Surrogate-model predictions

We ran ML-predicted r²SCAN+rVV10 on I4/m Zr5Te4(110) on Pnma TlF3(010) (remark: this method failed a lab check: work of separation) and found that its work of separation is 3.78 J/m².

When cubic HfRu(100) deposited on monoclinic Co2Al9(001) is calculated with ML-predicted r²SCAN+rVV10, the work of separation is 5.79 J/m².

When cubic Nb3Au(100) deposited on cubic ThTe(110) is calculated with ML-predicted r²SCAN+rVV10, the work of separation is 2.51 J/m².

We ran ML-predicted r²SCAN+rVV10 on hexagonal PtSb(10-10) deposited on tetragonal Cr5B3(101) and found that its work of separation is 2.91 J/m².

We ran ML-predicted r²SCAN+rVV10 on Pm-3m MgAg(111) on Fd-3m ZrMo2(111) and found that its work of separation is 3.05 J/m².

We ran ML-predicted r²SCAN+rVV10 on rhombohedral ZnPtF6(01-12) deposited on tetragonal MgF2(110) and found that its work of separation is 0.43 J/m².

When tetragonal Mo2N(001) deposited on orthorhombic InI(010) is calculated with ML-predicted r²SCAN+rVV10 (remark: this method failed a lab check: work of separation), the work of separation is 1.1 J/m².

We ran ML-predicted r²SCAN+rVV10 on R-3m KTbS2(10-14) on P42/mnm SnO2(101) and found that its work of separation is 0.83 J/m².

We ran ML-predicted r²SCAN+rVV10 on cubic FeNi3(100) deposited on tetragonal Fe2B(001) and found that its work of separation is 5.66 J/m².

We ran ML-predicted r²SCAN+rVV10 on cubic HfRu(100) deposited on orthorhombic WP2(010) and found that its work of separation is 4.17 J/m².

When I-42d CuAlS2(110) on Fd-3m Gd2Ti2O7(110) is calculated with ML-predicted r²SCAN+rVV10, the work of separation is 0.88 J/m².

When cubic LuIr2(110) deposited on orthorhombic PtSi(101) is calculated with ML-predicted r²SCAN+rVV10, the work of separation is 3.86 J/m².

When P63/mmc Ti3AlC2(0001) on Cmcm ZrSi2(010) is calculated with ML-predicted r²SCAN+rVV10, the work of separation is 5.26 J/m².

We ran ML-predicted r²SCAN+rVV10 on I4/mmm NbGa3(001) on C2/m Ta2Te3(20-1) and found that its work of separation is 0.73 J/m².

When cubic Ti3AlN(100) deposited on cubic Rb2O(111) is calculated with ML-predicted r²SCAN+rVV10 (remark: this method failed a lab check: work of separation), the work of separation is 0.43 J/m².

When P42/mnm CoGa3(111) on Pnma BaI2(001) is calculated with ML-predicted r²SCAN+rVV10 (remark: this method failed a lab check: work of separation), the work of separation is 0.5 J/m².